Surrogate-model predictions

{"compound": "α-Al2O3", "system": "nearest-neighbor pair of Sn on the Al site and C on the Al site", "method": "ML-HSE06", "stabilization energy of the pair in C_Al(-3) + Sn_Al(-1) → C_Al–Sn_Al(-4) [eV]": 1.8}
{"compound": "low quartz (SiO2)", "system": "nearest-neighbour configuration of one Y atom in place of a host Si atom and one K atom in an interstitial position", "method": "surrogate HSE06", "stabilization energy of the pair in Y_Si(-1) + K_i(-1) → Y_Si–K_i(-2) [eV]": -0.03}
{"compound": "monoclinic ZrO2", "space_group": "P21/c", "system": "In_Zr-K_Zr complex", "method": "ML-predicted HSE06", "binding energy (Fermi level at the conduction band's bottom) [eV]": -0.31}
{"compound": "h-BN", "system": "Hf on the B site paired with a Fe_i interstitial", "method": "surrogate HSE06", "binding energy (positive if they attract) (Hf_B(-1) + Fe_i(0) → Hf_B–Fe_i(-1)) [eV]": 2.19}
{"compound": "germanium", "system": "O on Ge's site next to Te on Ge's site", "method": "ML-predicted HSE06", "binding energy (positive if they attract) (between neutral defects) [eV]": 2.4}
{"compound": "zinc-blende CdTe", "system": "1NN complex of an interstitial Cu atom with a single H interstitial", "method": "estimated HSE06", "pair binding energy for a Fermi level at the conduction band's bottom [eV]": 0.75}
{"compound": "SiGe, ordered as zinc blende (the real alloy is random)", "system": "P on Si's site next to interstitial Co", "method": "estimated HSE06", "association energy for P_Si(+1) + Co_i(0) + e⁻ → P_Si–Co_i(0) [eV]": 0.31}
{"compound": "HfZrO4", "space_group": "Pc", "system": "Al on Zr's site next to W on Hf's site, an ordered alloy", "method": "ML-estimated HSE06", "binding energy (positive if they attract) (Al_Zr(-1) + W_Hf(-3) → Al_Zr–W_Hf(-4)) [eV]": -0.18}
{"compound": "wurtzite ZnO", "system": "complex of Ga in place of one O atom and the Zn vacancy", "method": "ML-predicted HSE06", "binding energy (positive if they attract) (Ga_O(+1) + v_Zn(-2) → Ga_O–v_Zn(-1)) [eV]": 3.16}
{"compound": "zircon (ZrSiO4)", "system": "interstitial Fe atom adjacent to a single Fe atom replacing Zr", "method": "ML-estimated HSE06", "pair binding energy at total charge 0 [eV]": 1.34}
{"compound": "wurtzite AlN", "space_group": "P63mc", "system": "first-neighbour pair formed by the Mo_Al substitutional defect and a vacant Al site", "method": "ML-estimated HSE06", "binding energy of the pair in charge state -2 [eV]": 2.16}
{"compound": "cubic In2O3", "system": "S substituting for O next to Sn substituting for In", "method": "ML-predicted HSE06", "fixed-charge binding energy for S_O(+6) + Sn_In(+1) → S_O–Sn_In(+7) [eV]": -1.85}
{"compound": "2H-WSe2", "space_group": "P63/mmc", "system": "substitutional phosphorus on the selenium sublattice paired with a Li_i interstitial", "method": "surrogate HSE06", "fixed-charge binding energy (q = 0) [eV]": 0.57}
{"compound": "hexagonal GaN", "system": "Al on Ga's site next to Na on Ga's site", "method": "surrogate HSE06", "complex binding energy, Al_Ga(0) + Na_Ga(+1) → Al_Ga–Na_Ga(+1) [eV]": 0.09}
{"compound": "4H-SiC", "system": "Si_C-Fe_i complex", "method": "ML-estimated HSE06", "binding energy associated with Si_C(+1) + Fe_i(+2) → Si_C–Fe_i(+3) [eV]": 0.96}
{"compound": "zinc-blende GaP", "system": "Be_Ga-Ge_Ga pair", "method": "ML-HSE06", "binding energy with the Fermi level at the conduction band's bottom [eV]": 0.35}
{"compound": "ceria (CeO2)", "space_group": "Fm-3m", "system": "vacant cerium site beside boron at a cerium site", "method": "surrogate HSE06", "energy gain upon B_Ce(-1) + v_Ce(+1) → B_Ce–v_Ce(0) [eV]": 1.07}
{"compound": "rhombohedral LaAlO3", "space_group": "R-3c", "system": "complex of a single Y atom replacing Al and an empty Al lattice site at nearest-neighbour separation", "method": "estimated HSE06", "binding energy (positive if they attract) (Y_Al(0) + v_Al(0) → Y_Al–v_Al(0)) [eV]": 0.47}
{"compound": "β-Si3N4", "space_group": "P63/m", "system": "aluminum substituting for silicon paired with an O_i interstitial", "method": "ML-HSE06", "binding energy (positive if they attract) (Al_Si(0) + O_i(0) → Al_Si–O_i(0)) [eV]": 0.73}
{"compound": "zinc-blende AlAs", "system": "C_As-P_As pair", "method": "surrogate HSE06", "binding energy of the neutral pair [eV]": -0.01}
{"compound": "HfSiO4", "space_group": "I41/amd", "system": "nearest-neighbor pair of an In atom occupying a Si site and Cu substituting for Hf", "method": "surrogate HSE06", "energy released by the reaction Cu_Hf(0) + In_Si(-1) → Cu_Hf–In_Si(-1) [eV]": 1.19}
{"compound": "crystalline InGaZnO4, with Ga and Zn ordered in rows", "system": "Mg_In-Sb_Zn pair", "method": "estimated HSE06", "binding energy for all-neutral constituents [eV]": 2.92}
{"compound": "C", "space_group": "Fd-3m", "system": "O_C-Pt_C complex", "method": "ML-predicted HSE06", "binding energy (positive if they attract) (Fermi level at the valence band's top) [eV]": 2.28}
{"compound": "zinc-blende GaSb", "space_group": "F-43m", "system": "C_Sb-K_Ga pair", "method": "estimated HSE06", "complex binding energy with E_F at the valence band's top [eV]": 0.77}
{"compound": "zinc-blende GaAs", "system": "P_Ga substitutional defect as a nearest neighbour of La at a site normally held by Ga", "method": "estimated HSE06", "binding energy with pair and constituents neutral [eV]": 0.39}
{"compound": "CuAu-I ordered InGaAs2", "system": "Si on Ga's site next to interstitial C, an ordered alloy", "method": "estimated HSE06", "binding energy for all-neutral constituents [eV]": 0.49}
{"compound": "zinc-blende ZnS", "system": "nearest-neighbour pair of an empty Zn lattice site and C on the S sublattice", "method": "ML-predicted HSE06", "binding energy (positive if they attract) (C_S(0) + v_Zn(-2) → C_S–v_Zn(-2)) [eV]": 0.57}
{"compound": "zinc-blende InP", "space_group": "F-43m", "system": "substitutional F on the P site immediately neighbouring the Cr_i defect", "method": "ML-estimated HSE06", "binding energy of the neutral pair [eV]": 0.99}
{"compound": "baddeleyite-type HfO2", "system": "interstitial K next to the Li-on-Hf substitution", "method": "estimated HSE06", "binding energy associated with Li_Hf(-1) + K_i(+1) → Li_Hf–K_i(0) [eV]": 1.56}
{"compound": "cubic BAs", "space_group": "F-43m", "system": "Ga_B-Fe_i complex", "method": "ML-estimated HSE06", "binding energy (positive if they attract) (Fermi level at mid-gap) [eV]": 0.13}
{"compound": "antiferrodistortive SrTiO3", "system": "substitutional La on the Sr sublattice next to a C interstitial", "method": "surrogate HSE06", "defect-pair binding energy for La_Sr(+1) + C_i(+1) → La_Sr–C_i(+2) [eV]": -0.02}
{"compound": "sinoite (Si2N2O)", "system": "interstitial H next to interstitial Na", "method": "ML-HSE06", "binding energy of the neutral pair [eV]": 4.15}